crystal  theory  remark  electron barrier height [eV]
single-layer MoTe2 in contact with VSe2  ML-r2SCAN+rVV10 with HSE06 band edges  this method failed a lab check  1.18
single-layer MoSSe (S side down) in contact with Pb (111)  ML-r2SCAN+rVV10 with HSE06 band edges  this method failed a lab check  0.24
single-layer SnO in contact with VTe2  ML-r2SCAN+rVV10 with HSE06 band edges  this method failed a lab check  2.52
monolayer PtTe2 on Pt3Sn(111)  ML-r2SCAN+rVV10 with HSE06 band edges  this method failed a lab check  0.86
single-layer PtS2 in contact with Cu3Au (111)  ML-r2SCAN+rVV10 with HSE06 band edges  this method failed a lab check  0.96
monolayer h-BN on CoSi2(110)  ML-r2SCAN+rVV10 with HSE06 band edges  this method failed a lab check  3.56
single-layer TiS3 in contact with NiAl (110)  ML-r2SCAN+rVV10 with HSE06 band edges  this method failed a lab check  0.12
single-layer PtS2 in contact with Ti (10-11)  ML-r2SCAN+rVV10 with HSE06 band edges  this method failed a lab check  2.00
single-layer MoSe2 in contact with Pt3Sn (111)  ML-r2SCAN+rVV10 with HSE06 band edges  this method failed a lab check  0.82
monolayer MoS2 on Pt3Sn(111)  ML-r2SCAN+rVV10 with HSE06 band edges  this method failed a lab check  0.69
single-layer BiOI in contact with Ti2CCl2  ML-r2SCAN+rVV10 with HSE06 band edges  this method failed a lab check  -0.04
monolayer MoSe2 on Bi(01-12)  ML-r2SCAN+rVV10 with HSE06 band edges  this method failed a lab check  0.55
single-layer phosphorene in contact with Cu (110)  ML-r2SCAN+rVV10 with HSE06 band edges  this method failed a lab check  0.44
monolayer Bi2Te3 on Au(110)  ML-r2SCAN+rVV10 with HSE06 band edges  this method failed a lab check  -0.67
single-layer MoTe2 in contact with Sc (0001)  ML-r2SCAN+rVV10 with HSE06 band edges  this method failed a lab check  0.60
single-layer WSSe (Se side down) in contact with Tl (0001)  ML-r2SCAN+rVV10 with HSE06 band edges  this method failed a lab check  0.53